Estimates for ideal, clean interfaces

| compound | theory | remark | work of separation [J/m²] |
|---|---|---|---|
| tetragonal MoO2(101) on an orthorhombic TiGe2(010) substrate | estimated r²SCAN+rVV10 | - | 2.01 |
| Cu3Au(111)/BiOCl(001) | estimated r²SCAN+rVV10 | this method failed a lab check: a work of adhesion's change between two substrates | 0.51 |
| hexagonal CdS(0001)A on a rhombohedral Cr2O3(0001) substrate | estimated r²SCAN+rVV10 | - | 0.82 |
| cubic LiTl(100) on a monoclinic Ag2SiS3(001) substrate | estimated r²SCAN+rVV10 | this method failed a lab check: work of separation | 1.14 |
| Pm-3m TiTc(100) on Im-3m Nb(110) | estimated r²SCAN+rVV10 | - | 5.11 |
| tetragonal Cu2CdSnS4(001) on a tetragonal LiOH(001) substrate | estimated r²SCAN+rVV10 | - | 0.24 |
| tetragonal Pt2Si(101) on a tetragonal Bi2O2Se(101) substrate | estimated r²SCAN+rVV10 | this method failed a lab check: work of separation | 0.92 |
| SiC(110) (F-43m) on a rhombohedral NdAlO3(11-20) substrate | estimated r²SCAN+rVV10 | - | 3.01 |
| RuAl(110)/Zr-terminated ZrB2(0001) | estimated r²SCAN+rVV10 | this method has passed no lab check, and failed one on pairs that react | 4.71 |
| Ag(001)/WO2(100) | estimated r²SCAN+rVV10 | this method has passed no lab check, and failed one on pairs that react | 1.15 |
| hexagonal PtSb(10-10) on a hexagonal C(0001) substrate | estimated r²SCAN+rVV10 | - | 0.3 |
| rhombohedral Bi3Se4(0001) on a trigonal Ho2O2Se(01-11) substrate | estimated r²SCAN+rVV10 | this method failed a lab check: work of separation | 0.32 |
| Fd-3m TiW(111) [bcc (111)] on Fm-3m YB12(100) | estimated r²SCAN+rVV10 | - | 4.59 |
| hexagonal Pt2Ge(10-11) on a cubic Sc3InN(110) substrate | estimated r²SCAN+rVV10 | - | 3.77 |
| cubic Po(100) on a hexagonal LaZn5(10-10) substrate | estimated r²SCAN+rVV10 | - | 1.72 |
| monoclinic TaTe2(20-1) on a trigonal CaSb2O6(10-11) substrate | estimated r²SCAN+rVV10 | this method failed a lab check: work of separation | 0.32 |
| orthorhombic Au2O3(110) on a hexagonal WSe2(0001) substrate | estimated r²SCAN+rVV10 | - | 0.77 |
| orthorhombic RuP2(010) on a cubic Mg2GeO4(111) substrate | estimated r²SCAN+rVV10 | - | 2.13 |
| orthorhombic NiGe(001) on a cubic Co2FeAl(111) substrate | estimated r²SCAN+rVV10 | - | 3.78 |
| Sn(100)/ReO3(110) | estimated r²SCAN+rVV10 | this method has passed no lab check, and failed one on pairs that react | 0.58 |
| Sr(001)/HfGeO4(112) | estimated r²SCAN+rVV10 | this method failed a lab check: a work of adhesion's change between two substrates | 2.36 |
| rhombohedral Ti5Al2C3(0001) on a rhombohedral Sr3P2O8(0001) substrate | estimated r²SCAN+rVV10 | this method failed a lab check: work of separation | 0.68 |
| Pnma Ni2Si(101) on P-3m1 BaMg2Bi2(10-11) | estimated r²SCAN+rVV10 | this method failed a lab check: work of separation | 1.4 |
| cubic PrHg(110) on a cubic BN(110) substrate | estimated r²SCAN+rVV10 | this method failed a lab check: work of separation | 1.14 |
| Zr(0001) on O-ended PtCoO2(0001) (delafossite structure) | estimated r²SCAN+rVV10 | this method has passed no lab check, and failed one on pairs that react | 5.87 |
| tetragonal Nb5Te4(100) on a cubic Lu2Ti2O7(110) substrate | estimated r²SCAN+rVV10 | this method failed a lab check: work of separation | 0.89 |
| cubic NbO(100) on a hexagonal Pt2B(0001) substrate | estimated r²SCAN+rVV10 | - | 4.22 |
| NiAl(110) on ZnTiO3(10−14) (ilmenite structure) | estimated r²SCAN+rVV10 | this method failed a lab check: a work of adhesion's change between two substrates | 1.71 |
| tetragonal CuAu(110) on a tetragonal TiAl(001) substrate | estimated r²SCAN+rVV10 | - | 3.92 |
| C2/m Nb6C5(11-1) on P63/mmc Ti2InN(0001) | estimated r²SCAN+rVV10 | - | 4.22 |
| I4/mmm Mn2Au(110) on Fm-3m Xe(111) | estimated r²SCAN+rVV10 | this method failed a lab check: work of separation | 0.21 |
| cubic BaNbO3(110) on a hexagonal WSe2(0001) substrate | estimated r²SCAN+rVV10 | this method failed a lab check: work of separation | 0.46 |